| Compound | Symmetry | System | Method | Remark | Result |
|---|---|---|---|---|---|
| Ge–AlP0.125As0.875 heterointerface on a (001) GaAs substrate | - | - | ML-HSE06 + spin-orbit coupling | this method failed a lab check | conduction band offset E_c(second layer) − E_c(first layer) -0.08 eV |
| 3C-SiC (110)/Ni2In3 interface | - | - | ML-r2SCAN with HSE06 band edges | this method failed a lab check | n-type Schottky barrier 0.71 eV |
| Y5ScAu6 | Immm | (100) surface | ML-r²SCAN | - | work function Φ 3.41 eV |
| Ag(Na) alloy at 450 K | - | - | ML-r²SCAN | - | free energy of grain boundary segregation -0.28 eV |
| ZrFe2SiC | Cmcm | (112) surface | ML-r²SCAN | - | CO adsorption energy (r2SCAN) -2.24 eV |
| Ga–As–Te–Se glass (8 at.% Ga, 20 at.% As, 60 at.% Te and 12 at.% Se) | - | - | ML-r2SCAN+D3 | a learned potential made the glass | predicted band gap excluding tail states 1.01 eV |
| CrN2 | P63/mmc, No. 194 | - | ML-r²SCAN | - | isotope-pure κ_ph at T = 300 K, averaged over directions (BTE, r2SCAN) 196 W/m-K |
| Ge (001)/ScCu interface | - | - | ML-r2SCAN with HSE06 band edges | this method failed a lab check | n-type Schottky barrier 0.23 eV |
| AlOs3C | Pm-3m, No. 221 | (110) face | ML-PBEsol | - | work function Φ 4.91 eV |
| Ac2ThGeBr5Cl | P21/c | - | ML-HSE06 | - | predicted bandgap 1.04 eV |
| Mo4Rh5Mn | P3m1, No. 156 | - | ML-r²SCAN | - | E_form -0.18 eV atom⁻¹ |
| Al | - | isolated Mo solute atom | ML-r²SCAN | - | solution energy relative to the elemental solute -0.88 eV |
| WNiCa2O6 | C2/m, No. 12 | - | ML-r2SCAN+U and HSE06 | - | static dielectric constant 19.2 |
| TiSb2 on AlGaN2(000-1) | - | - | ML-r²SCAN | - | interface energy E_int 0.80 J m⁻² |
| Au8Zn8Y3Ca3 | I4/mmm, No. 139 | (101) face | ML-RPBE | - | H adsorption energy (RPBE) -0.26 eV |
| Ti3Pb2O10 | I4/m | - | ML-r2SCANh | - | electronic dielectric constant 5.96 |